Machine-learning estimates for known or invented materials (not calculations).

Task: estimate the ML-r2SCANh result for MgBe3Al2CdTe8 [P-1].
Answer: estimated smallest valence-to-conduction band separation at the same k-point 2.86 eV

Q: What does ML-r2SCAN meta-GGA give for Na7H19C2N20 [P4/mmm, tetragonal]?
A: The estimated smallest valence-to-conduction band separation at the same k-point is 3.75 eV.

Q: What does ML-HSE06 hybrid DFT give for Ca2MoBiO6 [C2/m, monoclinic]?
A: The estimated smallest valence-to-conduction band separation at the same k-point is 1.45 eV.

Task: estimate the ML-HSE06 hybrid DFT result for Hf2Pd2AlBi [I-42d].
Answer: estimated smallest valence-to-conduction band separation at the same k-point 0.64 eV